Output of a DFT surrogate (not first-principles results):

Calculations on Zn in Ag at 400 K with ML-DFT (r2SCAN) yield a free energy of solute segregation to grain boundaries of -0.13 eV.
With ML-DFT (r2SCAN), we obtain for Sn in Ta at 500 K a free energy of solute segregation to grain boundaries of -0.45 eV.
With ML-DFT (r2SCAN), we obtain for Pt alloyed with Al (T = 400 K) a free energy of solute segregation to grain boundaries of -0.05 eV.
Calculations on Cu alloyed with Ti (T = 500 K) with ML-DFT (r2SCAN) yield a free energy of solute segregation to grain boundaries of -0.45 eV.
Calculations on Cu alloyed with Mg (T = 550 K) with ML-DFT (r2SCAN) yield a free energy of solute segregation to grain boundaries of -0.47 eV.
Calculations on Ru in Al at 700 K with ML-DFT (r2SCAN) yield a free energy of solute segregation to grain boundaries of -0.48 eV.
With ML-DFT (r2SCAN), we obtain for Ta alloyed with Cd (T = 600 K) a free energy of solute segregation to grain boundaries of -0.42 eV.
With ML-DFT (r2SCAN), we obtain for Al alloyed with Zn (T = 900 K) a free energy of solute segregation to grain boundaries of -0.16 eV.